Approximate values from a learned model for possibly hypothetical materials.

| crystal | space group | system | functional | remark | result |
|---|---|---|---|---|---|
| F-43m AlSb(100) on I-42m Cu2CdSnS4(001) | - | - | ML-r²SCAN+rVV10 | this method failed a lab check | ideal work of separation (W_sep) 1.42 J m-2 |
| Na4GeO4 | P-1 | carbon replacing oxygen (CO) | ML-r²SCAN with HSE06 band edges | further charges may be stable | (0/-1) level relative to the valence band maximum 3.90 eV |